Compound; Symmetry; Case; Functional; Result
C12H12CdI2N2; #115; -; ML-r2SCAN+rVV10; electron effective mass 4.7 m_e
Ta3BC2; Pca21; (010) surface; ML-BEEF-vdW, on RPBE's structures; adsorption energy of H by BEEF-vdW -0.48 eV
Al1 Mg8 N1; #156; (01-11) facet; ML-r2SCAN; work function 3.66 eV
Ir1 O1 Ru3 Si1; #14; -; ML-r2SCAN, quasi-harmonic to first order; mean linear thermal expansion at 300 K by r2SCAN 6.3 10⁻⁶/K